Ga4Ba5Te4S7 (space group Imm2) by ML-r2SCAN+rVV10 => sound velocity vT (shear mode) 1.97 km s⁻¹
SiOF2 (space group Pnna) by ML-r2SCAN + spin-orbit coupling => energy separation of the spin-split valence bands 0.00 meV
Ca2OTe (space group Pmn21) by ML-r2SCAN and r2SCAN+rVV10 => ionic contribution to the dielectric constant 7.1
MgYCsSe3 (space group Cmcm) by ML-r2SCAN+rVV10 => mh* (∥ c) 2.42 m₀